{"formula": "tetragonal HgCdTe2(100) [zincblende (110)]/tetragonal CuAlSe2(110) interface", "xc": "ML-r²SCAN+rVV10", "remark": "this method failed a lab check", "ideal work of separation [J m-2]": 0.3}
{"formula": "monoclinic LiSiO2F", "sg": "P2_1/m", "xc": "ML-G0W0 with spin-orbit coupling", "estimated bandgap energy [eV]": 9.9}
{"formula": "RhSn2 on AlGaSb2(110)", "xc": "ML-DFT (r2SCAN)", "specific interface energy γi [J m-2]": 0.6}
{"formula": "tetragonal Ni4MgP2", "sg": "P4_2/mnm", "xc": "ML-DFT (r2SCAN)", "bulk modulus [GPa]": 178}
{"formula": "orthorhombic InPb2TlSe4", "sg": "Imm2", "xc": "ML-DFT (r2SCAN)", "CBM effective mass [mₑ]": 0.26}
{"formula": "cubic Ca2BaF", "sg": "Fd-3m", "xc": "ML-r²SCAN+rVV10", "estimated bandgap energy [eV]": 0.0}
{"formula": "hexagonal ordered Ti5Ge1.5Si1.5", "sg": "P-62m", "xc": "ML-DFT (r2SCAN)", "estimated bandgap energy [eV]": 0.0}
{"formula": "cubic AlBa3O", "sg": "Pm-3m", "xc": "ML-DFT (r2SCAN)", "bulk modulus [GPa]": 34}
{"formula": "amorphous Fe79Mo12C9", "xc": "ML-DFT (r2SCAN)", "remark": "a learned potential made the glass; the modulus is about 15% above a fully relaxed glass's", "tensile modulus [GPa]": 153}
{"formula": "crystalline Lu on amorphous HfO2", "xc": "ML-DFT (r2SCAN)", "remark": "a learned potential made the glass", "rigid work of separation [J m-2]": 4.7}
{"formula": "interface between Nb3Be and a-HfO2", "xc": "ML-DFT (r2SCAN)", "remark": "a learned potential made the glass", "rigid work of separation [J m-2]": 3.1}
{"formula": "cubic PdNa6F8", "sg": "Fm-3m", "case": "(331) slab", "xc": "ML-DFT (r2SCAN)", "E_surf [J m-2]": 0.5}
{"formula": "amorphous Sn33In26Ga21Zn20 oxide", "xc": "ML-r²SCAN+rVV10", "remark": "a learned potential made the glass", "volumetric mass density [g/cc]": 6.3}
{"formula": "monoclinic Ba6P2NS", "sg": "P2_1/c", "xc": "ML-hybrid DFT (HSE06)", "estimated bandgap energy [eV]": 0.0}
{"formula": "a-Sm0.6Hf0.4O1.7 gate dielectric on GaN", "xc": "ML-r²SCAN with hybrid band edges", "remark": "a learned potential made the glass; this method failed a lab check; 4f levels left out", "conduction band discontinuity ΔEc (positive if higher in Sm0.6Hf0.4O1.7) [eV]": 1.6}
{"formula": "tetragonal Sn3Al2Ti4S7O10", "sg": "P-42_1m", "xc": "ML-r²SCANh", "static dielectric constant κ": 20}